Estimates for ideal, clean interfaces

With surrogate r2SCAN+rVV10, we obtain for ε-Cu15Si4(110) on top of cubic RhSi(110) a work per unit area to separate the interface into two free surfaces of 2.94 J/m2.

With surrogate r2SCAN+rVV10, we obtain for Au(001) on WO2(100) (tugarinovite structure) (remark: this method has passed no lab check, and failed one on pairs that react) a reversible work per unit area to separate the interface into two free surfaces of 1.46 J/m2.

Calculations on Pnma Ni3B(010) on P-3c1 Mg4Nb2O9(0001) with surrogate r2SCAN+rVV10 (remark: this method failed a lab check: work of separation) yield a work per unit area to separate the interface into two free surfaces of 2.05 J/m2.

Calculations on F-43m AgI(110) on F-43m GaP(110) with surrogate r2SCAN+rVV10 yield a work per unit area to separate the interface into two free surfaces of 0.63 J/m2.

Calculations on P63/mmc Be(0001) on Cmcm CaAg(001) with surrogate r2SCAN+rVV10 yield a work per unit area to separate the interface into two free surfaces of 2.18 J/m2.

Calculations on P63/mmc Mg(0001) on Fm-3m Ni(110) with surrogate r2SCAN+rVV10 yield a work per unit area to separate the interface into two free surfaces of 3.1 J/m2.

Calculations on orthorhombic V3B4(001) on top of CsCl-type TiRe(111) with surrogate r2SCAN+rVV10 yield a work per unit area to separate the interface into two free surfaces of 5.61 J/m2.

Calculations on hexagonal La(0001) on top of orthorhombic perovskite YScO3(100) with surrogate r2SCAN+rVV10 (remark: this method failed a lab check: work of separation) yield a work per unit area to separate the interface into two free surfaces of 1.62 J/m2.

Calculations on I4/mcm Hf2Si(001) on P43212 Y2Ge2O7(001) with surrogate r2SCAN+rVV10 (remark: this method failed a lab check: work of separation) yield a work per unit area to separate the interface into two free surfaces of 2.49 J/m2.

With surrogate r2SCAN+rVV10, we obtain for CsCl-type YAg(111) on top of hexagonal Sc5Si3(0001) a work per unit area to separate the interface into two free surfaces of 2.17 J/m2.

With surrogate r2SCAN+rVV10, we obtain for tetragonal Co2B(101) on top of orthorhombic CaNb2O4(011) (remark: this method failed a lab check: work of separation) a work per unit area to separate the interface into two free surfaces of 2.67 J/m2.

With surrogate r2SCAN+rVV10, we obtain for hexagonal Tc(0001) on top of SnSe(100) [Pnma] (remark: this method failed a lab check: work of separation) a work per unit area to separate the interface into two free surfaces of 1.94 J/m2.

With surrogate r2SCAN+rVV10, we obtain for antifluorite Ir2P(100) on top of monoclinic CuAl(001) a work per unit area to separate the interface into two free surfaces of 5.9 J/m2.

Calculations on P42/n Nb3Si(110) on F-43m ZnTe(110) with surrogate r2SCAN+rVV10 (remark: this method failed a lab check: work of separation) yield a work per unit area to separate the interface into two free surfaces of 2.21 J/m2.

Calculations on P42/mnm MnF2(100) on R-3c TeO3(0001) with surrogate r2SCAN+rVV10 yield a work per unit area to separate the interface into two free surfaces of 1.04 J/m2.

Calculations on cubic TmMg(100) on top of cubic MgAu(100) with surrogate r2SCAN+rVV10 yield a work per unit area to separate the interface into two free surfaces of 2.97 J/m2.

Calculations on Pm-3m AuZn(111) on R-3m YOF(0001) with surrogate r2SCAN+rVV10 (remark: this method failed a lab check: work of separation) yield a work per unit area to separate the interface into two free surfaces of 0.44 J/m2.

Calculations on R-3m CuRhO2(01-12) on Imma Zn2SnO4(001) [spinel (100)] with surrogate r2SCAN+rVV10 yield a work per unit area to separate the interface into two free surfaces of 2.45 J/m2.

With surrogate r2SCAN+rVV10, we obtain for tetragonal MoB(001) on top of rhombohedral Ba2PCl(10-14) (remark: this method failed a lab check: work of separation) a work per unit area to separate the interface into two free surfaces of 1.46 J/m2.

With surrogate r2SCAN+rVV10, we obtain for L12 VRh3(110) on top of C15 PrPt2(111) a work per unit area to separate the interface into two free surfaces of 4.13 J/m2.

Calculations on Pm-3m TiRu(110) on R-3m CdCN2(11-20) with surrogate r2SCAN+rVV10 (remark: this method failed a lab check: work of separation) yield a work per unit area to separate the interface into two free surfaces of 2.14 J/m2.

With surrogate r2SCAN+rVV10, we obtain for orthorhombic WTe2(001) on top of wurtzite CuI(10-10) (remark: this method failed a lab check: work of separation) a work per unit area to separate the interface into two free surfaces of 0.2 J/m2.

Calculations on tetragonal Ti5Si4(001) on top of tetragonal BAsO4(100) with surrogate r2SCAN+rVV10 (remark: this method failed a lab check: work of separation) yield a work per unit area to separate the interface into two free surfaces of 2.9 J/m2.

Calculations on Cr(110) on Ta3N5(110) (pseudobrookite structure) with surrogate r2SCAN+rVV10 (remark: this method failed its lab check) yield a reversible work per unit area to separate the interface into two free surfaces of 2.67 J/m2.

Calculations on Ca(111) bonded to NiSi2(110) (fluorite type) with surrogate r2SCAN+rVV10 (remark: this method has passed no lab check, and failed one on pairs that react) yield a reversible work per unit area to separate the interface into two free surfaces of 2.28 J/m2.

With surrogate r2SCAN+rVV10, we obtain for cubic Laves phase HfMo2(100) on top of tetragonal Hf2Si(101) a work per unit area to separate the interface into two free surfaces of 4.35 J/m2.

With surrogate r2SCAN+rVV10, we obtain for bcc Cr(110) on top of hexagonal Tc(0001) a work per unit area to separate the interface into two free surfaces of 5.23 J/m2.

Calculations on Al(001) bonded to TiO2-terminated BaTiO3(001) (cubic perovskite type) with surrogate r2SCAN+rVV10 (remark: this method failed a lab check: a work of adhesion's change between two substrates) yield a reversible work per unit area to separate the interface into two free surfaces of 1.43 J/m2.

Calculations on rhombohedral Tl2O(0001) on top of trigonal SrMg2Sb2(0001) with surrogate r2SCAN+rVV10 yield a work per unit area to separate the interface into two free surfaces of 0.44 J/m2.

Calculations on hexagonal NbAu2(10-10) on top of cubic BP(100) with surrogate r2SCAN+rVV10 (remark: this method failed a lab check: work of separation) yield a work per unit area to separate the interface into two free surfaces of 4.38 J/m2.

With surrogate r2SCAN+rVV10, we obtain for orthorhombic MgB4(001) on top of orthorhombic AlTaO4(001) a work per unit area to separate the interface into two free surfaces of 1.39 J/m2.

With surrogate r2SCAN+rVV10, we obtain for tetragonal Zr3GeO8(101) on top of orthorhombic RbO(011) a work per unit area to separate the interface into two free surfaces of 1.29 J/m2.